Machine-learning estimates for known or invented materials (not calculations):

O3 Se1 (space group Cmcm) | ML-r2SCAN with spin–orbit coupling | conduction band spin splitting parameter αc: 0.0000 eV Å
As1 S8 Sc3 Tl4 (space group R-3m) | ML-r2SCAN with spin–orbit coupling | conduction band spin splitting parameter αc: 0.0000 eV Å
Al1 In1 Se4 Zn1 (space group I-4) | ML-r2SCAN with spin–orbit coupling | conduction band spin splitting parameter αc: 0.0719 eV Å
F7 Pu1 Sr1 (space group P21/m) | ML-r2SCAN with spin–orbit coupling | conduction band spin splitting parameter αc: 0.0000 eV Å
LiAgSn2Br6 (space group R3) | ML-r2SCAN with spin–orbit coupling | conduction band spin splitting parameter αc: 0.8102 eV Å
Ac1 N3 U1 (space group Pm-3m) | ML-r2SCAN with spin–orbit coupling | conduction band spin splitting parameter αc: 0.0000 eV Å
Ca2 F1 N1 (space group R-3m) | ML-r2SCAN with spin–orbit coupling | conduction band spin splitting parameter αc: 0.0000 eV Å
As1 Cl1 F6 Hg1 (space group P1) | ML-r2SCAN with spin–orbit coupling | conduction band spin splitting parameter αc: 0.0799 eV Å
Cl2 Ge1 H2 (space group C2/m) | ML-r2SCAN with spin–orbit coupling | conduction band spin splitting parameter αc: 0.0000 eV Å
Cl3 O1 P1 (space group Pnma) | ML-r2SCAN with spin–orbit coupling | conduction band spin splitting parameter αc: 0.0000 eV Å
La1 Mg9 N15 U4 (space group P-1) | ML-r2SCAN with spin–orbit coupling | conduction band spin splitting parameter αc: 0.0000 eV Å
C8H12Cl4 (space group P21/c) | ML-r2SCAN with spin–orbit coupling | conduction band spin splitting parameter αc: 0.0000 eV Å
Cl8 Ga2 Sn1 (space group C2/m) | ML-r2SCAN with spin–orbit coupling | conduction band spin splitting parameter αc: 0.0000 eV Å
In1 O3 Y1 (space group Pcca) | ML-r2SCAN with spin–orbit coupling | conduction band spin splitting parameter αc: 0.0000 eV Å
C11H16N2O2TiBa (space group P-1) | ML-r2SCAN with spin–orbit coupling | conduction band spin splitting parameter αc: 0.0000 eV Å
K1 Na1 Nb3 O12 Pr1 Sn1 (space group P4/nmm) | ML-r2SCAN with spin–orbit coupling | conduction band spin splitting parameter αc: 0.0000 eV Å
Li2 Se1 (space group Pnma) | ML-r2SCAN with spin–orbit coupling | conduction band spin splitting parameter αc: 0.0000 eV Å
Na2LiP3O6F6 (space group P-1) | ML-r2SCAN with spin–orbit coupling | conduction band spin splitting parameter αc: 0.0000 eV Å
cubic antiperovskite Ca3AsN | ML-r2SCAN with spin–orbit coupling | conduction band spin splitting parameter αc: 0.0000 eV Å
Bi2 K3 Pd2 Rb1 (space group Pm) | ML-r2SCAN with spin–orbit coupling | conduction band spin splitting parameter αc: 0.3983 eV Å
As1 H1 Mg1 Rb2 (space group P21/m) | ML-r2SCAN with spin–orbit coupling | conduction band spin splitting parameter αc: 0.0000 eV Å
Be1 Li2 S1 Te1 (space group P3m1) | ML-r2SCAN with spin–orbit coupling | conduction band spin splitting parameter αc: 0.1216 eV Å
Na2NbTeAsO8 (space group C2/c) | ML-r2SCAN with spin–orbit coupling | conduction band spin splitting parameter αc: 0.0000 eV Å
As2 Mg1 (space group P21/c) | ML-r2SCAN with spin–orbit coupling | conduction band spin splitting parameter αc: 0.0000 eV Å
Ca3 Cl8 Sr1 (space group R-3m) | ML-r2SCAN with spin–orbit coupling | conduction band spin splitting parameter αc: 0.0000 eV Å
Al1 F3 (space group Pnma) | ML-r2SCAN with spin–orbit coupling | conduction band spin splitting parameter αc: 0.0000 eV Å
K1 O1 Tl1 (space group P21/m) | ML-r2SCAN with spin–orbit coupling | conduction band spin splitting parameter αc: 0.0000 eV Å
F3 Sb1 (space group C2/m) | ML-r2SCAN with spin–orbit coupling | conduction band spin splitting parameter αc: 0.0000 eV Å
Sc(OH)2I (space group P2/m) | ML-r2SCAN with spin–orbit coupling | conduction band spin splitting parameter αc: 0.0000 eV Å
Br2 Cs2 F2 Pd1 (space group Fmm2) | ML-r2SCAN with spin–orbit coupling | conduction band spin splitting parameter αc: 0.0629 eV Å
Cl1 F2 Y1 (space group R-3m) | ML-r2SCAN with spin–orbit coupling | conduction band spin splitting parameter αc: 0.0000 eV Å
Ca2 O7 P2 (space group P-1) | ML-r2SCAN with spin–orbit coupling | conduction band spin splitting parameter αc: 0.0000 eV Å